Properties predicted by machine learning for known or invented materials.

Task: estimate the ML-r2SCAN result for MgCr2O7 (space group P21/c).
Answer: B0 23.7 GPa

Q: What does an ML model of a dielectric-dependent hybrid + spin-orbit coupling give for the interface of La0.5Bi0.5Sc0.5Y0.5O3 with Ba0.5Pb0.5ZrO3 grown on BiInO3(001) (remark: this method failed a lab check)?
A: The VBM of La0.5Bi0.5Sc0.5Y0.5O3 relative to Ba0.5Pb0.5ZrO3 is 0.15 eV.

Q: What does ML-r2SCAN+rVV10 with HSE06 band edges give for rhombohedral Ca2AsI(10-14) on monoclinic AlNbO4(20-1)?
A: The VBM of Ca2AsI relative to AlNbO4 is 3.31 eV.

Task: estimate the ML-HSE06 result for CaP3O8 (space group Pbam).
Answer: hole mass 4.0 m_0

Q: What does ML-HSE06 give for NaMn2(AsO4)(As2O7) (space group C2/c)?
A: The predicted band gap Eg is 2.71 eV.

Q: What does ML-r2SCAN+rVV10 give for YBiSe2 (space group R-3m)?
A: The predicted band gap Eg is 0.00 eV.

Q: What does ML-HSE06 + spin-orbit coupling give for the interface of InAs0.25P0.75 with Si grown on InP(001) (remark: this method failed a lab check)?
A: The CBM of Si relative to InAs0.25P0.75 is -0.32 eV.

Q: What does ML-HSE06 give for the (1 -1 1) Mg4PoB15SbSe19 surface (space group P-1) (from the bulk band edges)?
A: The valence band maximum below the vacuum level is 5.60 eV.

Task: estimate the ML-r2SCAN result for the (2 1 1) Rh4Pt5 surface (space group I4/mmm).
Answer: electron work function 5.02 eV

Task: estimate the ML-r2SCAN with HSE06 band edges result for a N-for-O substitution in sodium aurate (space group P21/c) (remark: further charges may be stable).
Answer: (0/-) level relative to the valence band maximum 2.54 eV

Task: estimate the ML-r2SCAN+rVV10 result for a-La28Sn23As22Se27 (remark: a learned potential made the glass).
Answer: modulus of elasticity in tension 42.5 GPa

Q: What does ML-r2SCAN+D3 give for a-Ge26Sb9S65 (remark: a learned potential made the glass)?
A: The ΔEf is -0.27 eV/atom.

Task: estimate the ML-r2SCAN result for CaPt2Zn3 (space group P6/mmm).
Answer: elastic shear modulus 46.5 GPa

Task: estimate the ML-r2SCAN+rVV10 result for a film of monoclinic HfZrO4(001) [ferroelectric hafnia (100)] on hexagonal CaAgAs(10-10) (remark: this method failed a lab check).
Answer: ideal work of separation (W_sep) 1.40 J/m²

Task: estimate the ML-r2SCAN+rVV10 result for Pd2AsSe (space group P-6m2).
Answer: Drude plasma frequency 5.67 eV

Q: What does ML-HSE06 give for the (1 0 1) GaAlSe3 surface (space group C2/m) (from the bulk band edges)?
A: The valence band maximum below the vacuum level is 6.29 eV.

Task: estimate the ML-r2SCAN result for a neutral O vacancy in CaNbSi2O7 (space group C2) (O-rich).
Answer: defect formation energy 5.60 eV

Q: What does ML-r2SCAN give for a neutral Mo vacancy in MoCo10Ge3 (space group Fm-3m) (Mo-rich)?
A: The defect formation energy is 0.66 eV.

Task: estimate the ML-r2SCAN+rVV10 result for a film of face-centered cubic Rh(111) on tetragonal HgCdTe2(100) [zincblende (110)] (remark: this method failed a lab check).
Answer: ideal work of separation (W_sep) 1.99 J/m²

Q: What does ML-HSE06 + spin-orbit coupling give for the interface of AlAs0.3125P0.6875 with In0.1875Ga0.8125As0.625P0.375 grown on GaP(001) (remark: this method failed a lab check)?
A: The VBM of AlAs0.3125P0.6875 relative to In0.1875Ga0.8125As0.625P0.375 is -0.89 eV.

Task: estimate the ML-r2SCAN on a learned potential's paths result for interstitial Sn diffusion in Li3Al4GaCu6Sn8 (space group P2) (path: the easiest).
Answer: diffusion barrier 0.35 eV

Q: What does ML-r2SCAN+rVV10 with HSE06 band edges give for In(101) bonded to MgF2(101)?
A: The Ec − EF at the interface is 2.68 eV.

Q: What does ML-r2SCAN give for Sr4Lu2TaInO11 (space group Fm-3m)?
A: The hole mass is 1.67 m_0.

Q: What does ML-r2SCAN+rVV10 give for Au(001) bonded to Mg2SiO4(100) (remark: this method failed a lab check)?
A: The separation work is 0.85 J/m².